Estimates, from a fitted model

Columns: ML-estimated band gap [eV]; ML-estimated bulk modulus B [gigapascals]; ML-estimated characteristic Debye temperature [K]; ML-estimated heat conductivity [W/mK]; ML-estimated highest phonon frequency [cm⁻¹]
Cs<sub>2</sub>Sn<sub>2</sub>Hg<sub>4</sub>S<sub>9</sub>, 2.46 21 147 0.49 384
Ba<sub>2</sub>InBiSb<sub>2</sub>Te<sub>8</sub>, 0.43 30 160 0.38 172
CuTbTe4, 0.35 44 194 1.1 184
Y<sub>3</sub>GaSe<sub>6</sub>, 2.03 62 248 1.2 259
CaBa5O6, 4.17 80 307 1.4 330
Tl2Hg3(GeTe4)2, 0.69 24 123 0.38 224
S0.1Te0.9O2, 3.62 49 241 1.5 935
RbBaCeS3, 2.59 35 219 1.2 274